Rough figures, taken from calculations and perturbed at random.

For the Cu Σ3(112) grain boundary with S substituted at the loose site, the approximate HSE06 (Ansatz, on a learned potential's structure, mesh ang: 32) segregation energy per defect is -0.33 eV.
In this work, the upper bound on the migration barrier (in all three dimensions) for O migration by the interstitial mechanism in MoS2 (P63/mmc, bulk 2H, charge 0) at the approximate r2SCAN meta-GGA level is about 3.24 eV.
The approximate r2SCAN meta-GGA lowest energy found relative to the nearest pair (charge +1, 3.61 Å apart) for Mg<sub>Si</sub>–Cl<sub>C</sub> in 4H-SiC is about 1.8 eV.
The table lists the approximate r2SCAN meta-GGA top of the highest hop in which the guest moves for S migration by the vacancy mechanism in Al2O3 (C2/m, θ-phase, on O's site, paired with a vacancy of O, charge 0) (remark: At the highest saddle the closed shell isn't the lowest electronic state) as 4.4 eV.
[approximate r2SCAN meta-GGA] The lowest energy found relative to the nearest pair (charge +2, 4.56 Å apart) for F<sub>O</sub>–F<sub>O</sub> in rhombohedral perovskite LaAlO<sub>3</sub> is about -0.33 eV.
Question: For a solid solution of sulfur in platinum at a temperature of 850 K, what is the free energy of segregation to grain boundaries in approximate r2SCAN meta-GGA? Answer: -1.09 eV.
